In on diamond(111) by ML-r2SCAN with HSE06 band edges (remark: this method failed a lab check) => φ_Bn 4.12 eV
ScGe on GaP(100) by ML-r2SCAN with HSE06 band edges (remark: this method failed a lab check) => φ_Bn 0.90 eV
Zr₅Te₄ on F-terminated diamond(100) by ML-r2SCAN with HSE06 band edges (remark: this method failed a lab check) => φ_Bn 0.61 eV
HfGe₂ on AlGaN₂(0001) by ML-r2SCAN with HSE06 band edges (remark: this method failed a lab check) => φ_Bn 1.15 eV
BeCu on BP(110) by ML-r2SCAN with HSE06 band edges (remark: this method failed a lab check) => φ_Bn 1.34 eV
ZrVSi on InP(110) by ML-r2SCAN with HSE06 band edges (remark: this method failed a lab check) => φ_Bn 0.29 eV
ScCo on Si(100) by ML-r2SCAN with HSE06 band edges (remark: this method failed a lab check) => φ_Bn 0.17 eV
YB₂ on AlGaAs₂(001) by ML-r2SCAN with HSE06 band edges (remark: this method failed a lab check) => φ_Bn 0.67 eV
Sb on AlN(101̄0) by ML-r2SCAN with HSE06 band edges (remark: this method failed a lab check) => φ_Bn 2.51 eV
ScRh3 on ZnSe(001) by ML-r2SCAN with HSE06 band edges (remark: this method failed a lab check) => φ_Bn 0.81 eV
PtTe on 3C-SiC(100) by ML-r2SCAN with HSE06 band edges (remark: this method failed a lab check) => φ_Bn 0.52 eV
YSi on AlGaN₂(101̄0) by ML-r2SCAN with HSE06 band edges (remark: this method failed a lab check) => φ_Bn 1.77 eV
TiH₂ on InP(100) by ML-r2SCAN with HSE06 band edges (remark: this method failed a lab check) => φ_Bn 0.23 eV
ZrZn on AlN(0001) by ML-r2SCAN with HSE06 band edges (remark: this method failed a lab check) => φ_Bn 2.58 eV
CuS₂ on GaAs(110) by ML-r2SCAN with HSE06 band edges (remark: this method failed a lab check) => φ_Bn 0.65 eV
Nb₃Au₂ on InP(100) by ML-r2SCAN with HSE06 band edges (remark: this method failed a lab check) => φ_Bn 0.37 eV
ScGa on CdZnTe2(110) by ML-r2SCAN with HSE06 band edges (remark: this method failed a lab check) => φ_Bn 0.32 eV
BeCo on Ga2AsP(001) by ML-r2SCAN with HSE06 band edges (remark: this method failed a lab check) => φ_Bn 1.04 eV
TaCr₂ on InGaAs₂(001) by ML-r2SCAN with HSE06 band edges (remark: this method failed a lab check) => φ_Bn -0.01 eV
PtAl₂ on CdS(101̄0) by ML-r2SCAN with HSE06 band edges (remark: this method failed a lab check) => φ_Bn 0.14 eV
CoSn2 on AlGaN2(10-10) by ML-r2SCAN with HSE06 band edges (remark: this method failed a lab check) => φ_Bn 1.99 eV
TaB on Ge(111) by ML-r2SCAN with HSE06 band edges (remark: this method failed a lab check) => φ_Bn 0.64 eV
HfGe on diamond(100) by ML-r2SCAN with HSE06 band edges (remark: this method failed a lab check) => φ_Bn 3.87 eV
Hf3Si2 on ZnO(10-10) by ML-r2SCAN with HSE06 band edges (remark: this method failed a lab check) => φ_Bn -0.24 eV